Neural-network predictions (not simulated directly)

Compound, Symmetry, System, Functional, Remark, Result
GaGe2Ti8, C2/m, -, ML-DFT-r2SCAN, -, predicted band gap 0.0 eV
Sr3CaAu4, Im-3m, -, ML-DFT-r2SCAN, -, predicted band gap 0.0 eV
Pd3B/BAs(001) metal-semiconductor junction, -, -, ML-DFT-r2SCAN, -, interface energy 0.6 J/m²
Cmcm YSi(111) on R-3m MgCN2(01-12), -, -, ML-r²SCAN+rVV10 with HSE06 band edges, this method failed a lab check, electron barrier 1.9 eV
Cr2N3Ti2, R-3m, -, ML-DFT-r2SCAN, -, formation energy -1.3 eV per atom
BO19Si2Y9, P1, -, ML-DFT-r2SCAN, -, bulk modulus 138 GPa
RbZn4P3, P4/mmm, Zn on Rb's site, ML-DFT-HSE06, further charges may be stable, transition level above valence band (+1/0) 0.6 eV
Br14Ca3Cs2PtSr, C2/m, -, ML-r²SCAN+rVV10, -, hole mass 5 m_e